Machine-learning estimates, not calculations

With estimated HSE06, we obtain for C on O's site next to Zr on Y's site in cubic Y2O3 (Ia-3) a binding energy of the complex (C_O^+ + Zr_Y^+ ⇌ (C_O-Zr_Y)^2+, positive means attraction) of 0.39 eV. Calculations on Sc on the Ti site complexed with Li in an interstitial position in rutile (TiO2) with ML-HSE06 yield a binding energy of the complex (Fermi level at the host's own trapped hole's level, positive means attraction) of 0.07 eV.